Surrogate-model predictions for possibly hypothetical materials (not simulated directly).

1. melt-quenched amorphous 44.2Al2O3·45TiO2·10.9Na2O: ML-r²SCAN with HSE06's shift (remark: a learned potential made the glass; this method failed a lab check) estimated Tauc gap 4.47 eV
2. Bi1 Ni15 Si24 (#156): ML-r2SCAN shear modulus 61 GPa
3. Hf0.2Ge0.8O2/Ga2AsSb interface: ML-r²SCAN with hybrid band edges (remark: a learned potential made the glass; this method failed a lab check) electron barrier 1.50 eV
4. melt-quenched amorphous Al0.94Hf0.06O0.765N0.51: ML-r²SCAN+rVV10 (remark: a learned potential made the glass) formation energy -2.44 eV/atom
5. CdTe(100) (F-43m)/NaBr(100) (Fm-3m) junction: ML-r²SCAN+rVV10 with HSE06 band edges valence offset (film less substrate) 2.41 eV
6. melt-quenched amorphous Si0.54Sc0.36Y0.1O0.922N0.565: an ML model of a learned potential density 3.41 g/cm³
7. monolayer ZrS3 on VTe2: ML-r²SCAN+rVV10 unrelaxed work of separation 0.30 J/m²
8. PbHf0.75Ti0.25O3/PbSnO3 on KNbO3(001): an ML model of a dielectric-dependent hybrid + spin-orbit coupling (remark: this method failed a lab check) hole barrier from the first layer into the second 0.42 eV
9. boron oxide (#152): ML-r2SCAN (remark: without LO-TO splitting) top optical phonon 1492 cm⁻¹
10. Ti2C(111) (Fd-3m) on a NbBO4(110) (I41/amd) substrate: ML-r²SCAN+rVV10 with HSE06 band edges (remark: this method failed a lab check) electron barrier 0.48 eV
11. P4/mbm V3B2(100) on Fm-3m GeTe(100): ML-r²SCAN+rVV10 with HSE06 band edges (remark: this method failed a lab check) electron barrier 0.33 eV
12. Hf(10-10) (P63/mmc) grown on PrBr3(10-11) (P63/m): ML-r²SCAN+rVV10 (remark: this method failed a lab check) work of separation 1.04 J/m²